These calculated values have been blurred a little, so none is exact

When substitutional Sc on the Hf site immediately neighbouring an extra Cu atom between lattice sites in monoclinic HfO2 is calculated with approximate HSE06, the transition level above valence band (+2/+1) is 1.09 eV. We ran approximate HSE06 on an O vacancy beside a Hf atom occupying a Si site in α-quartz SiO2 and found that its neutral-state association energy is 0.1 eV. We ran approximate HSE06 on one Al atom in place of a host Ga atom and the N_O substitutional defect side by side in β-Ga2O3 (remark: Al_Ga–N_O(+3) has rearranged away from the named sites) and found that its location of ε(+3/+1) above the valence band edge is 1.03 eV. We ran approximate HSE06 on the nearest-neighbour configuration of substitutional N on the O site and one H atom in an interstitial position in θ-Al2O3 and found that its transition level above valence band (+2/0) is 0.65 eV. When a complex of the Ge_Si substitutional defect and the C vacancy at nearest-neighbour separation in 4H-SiC (P63mc) is calculated with approximate HSE06, the binding energy (positive if they attract) (Ge_Si(0) + v_C(+2) → Ge_Si–v_C(+2)) is 0.16 eV. We ran approximate HSE06 on Y on the Zr sublattice in the first coordination shell of the Sc-on-Zr substitution in monoclinic ZrO2 (P21/c) (remark: the host may rearrange around Sc_Zr–Y_Zr(0)) and found that its reaction energy gain for Sc_Zr(0) + Y_Zr(0) → Sc_Zr–Y_Zr(0) is 0.94 eV. When a single Si atom replacing Hf paired with the N-on-O substitution at nearest-neighbour distance in Hf0.5Zr0.5O2 in hafnia's polar orthorhombic form, with Hf and Zr in alternate (001) planes is calculated with approximate HSE06, the transition level below conduction band (+2/-1) is 3.03 eV.